Estimates for ideal, clean interfaces

When ScAl3(100) (Pm-3m)/Fe(110) (Im-3m) is calculated with ML-predicted r²SCAN+rVV10, the work of separation is 3.84 J/m^2. When ZrMo2(110) (Fd-3m)/YGa2(0001) (P6/mmm) is calculated with ML-predicted r²SCAN+rVV10, the work of separation is 3.5 J/m^2. We ran ML-predicted r²SCAN+rVV10 on CoSn2(100) (I4/mcm)/BeS(110) (F-43m) (remark: this method failed a lab check: work of separation) and found that its work of separation is 0.37 J/m^2. We ran ML-predicted r²SCAN+rVV10 on Nb3Au(110) (Pm-3n)/ZnTe(110) (F-43m) (remark: this method failed a lab check: work of separation) and found that its work of separation is 2.2 J/m^2.